Compound; Symmetry; Method; Static relative permittivity
C15H11NO; No. 2; ML-r2SCAN; 4.0
LiCoS2; R-3m; ML-r2SCAN; 17
AgCa4(AlO3)3; No. 40; ML-r2SCAN; 14
Na2RhF6; No. 162; ML-r2SCAN and HSE06; 5.0
CsRbZn2F6; No. 152; ML-r2SCAN+U and HSE06; 8
Ga2AlP3; No. 9; ML-r2SCANh; 10
Be4In2RuPtO12; No. 5; ML-r2SCAN and HSE06; 16
RaPbSeS; No. 160; ML-r2SCAN and r2SCAN+rVV10; 48
Ta4Rh5As5; I-4; ML-r2SCAN; 23
La2Si2O7; No. 14; ML-r2SCAN; 13
V4Rh5Sb5; No. 82; ML-r2SCAN; 34
Sc2I3; No. 12; ML-r2SCAN and r2SCAN+rVV10; 10
CuRhO2; R-3m; ML-r2SCAN and HSE06; 10
C10H14BrN3O2; No. 49; ML-r2SCAN and r2SCAN+rVV10; 4.1
Tl2CaO4; No. 11; ML-r2SCANh; 19
Cu2CN2; I4/mmm; ML-r2SCAN; 8
Rb3CuO; P63/mmc; ML-r2SCAN and r2SCAN+rVV10; 8
NaAlS2; No. 166; ML-r2SCAN; 11
CaHfTa2O8; No. 3; ML-HSE06; 21
Li6ZnO4; P42/nmc; ML-r2SCAN+U and HSE06; 8
Pb3Ta4O13; No. 160; ML-r2SCANh; 102
LiGdS2; No. 166; ML-r2SCAN and PBEsol; 21
Dy2HfO5; No. 15; ML-HSE06; 19
BaGe2O3; No. 5; ML-r2SCAN; 12
Pb5ZnGa6S15; No. 40; ML-r2SCAN; 28
Y11Al20MoO48; No. 22; ML-r2SCAN+U and HSE06; 12
Sr8Ca2GeSi5Al4O28; P-4; ML-r2SCAN; 11
ZnFeAlO4; Imma; ML-r2SCAN+U and HSE06; 12
CaPaMo2O8; No. 12; ML-r2SCAN, with PBEsol+U's ε∞; 27
FeAs; No. 186; ML-HSEsol; 19
Li12InAu3Se6O2; Pc; ML-r2SCAN and r2SCAN+rVV10; 13
Al6HfO11; No. 36; ML-PBE0; 9